Crystal; Symmetry; System; Functional; Ionization energy [eV]
HgMg2OSe2(010) slab; Cc; -; ML-r²SCAN+rVV10; 6.01
LuInS2; R-3m; (0001) surface; ML-r²SCAN+rVV10; 4.72
strontium zinc niobium oxide (Sr3ZnNb2O9); P-3m1; (01-12) slab; ML-r2SCAN; 5.86
CaMg3(CO3)4; R-3; (21-34) surface; ML-PBEsol; 6.40
BaSr2Si3O9(001) slab; P-1; -; ML-r2SCAN; 5.59
GdAl3Si2O10(100) slab; F-43m; -; ML-r2SCAN; 6.77
InAgBr2Cl2; Cmmm; (100) surface; ML-r2SCAN; 6.62
MnTeCl2(012) slab; Fddd; -; ML-r²SCAN+rVV10; 5.84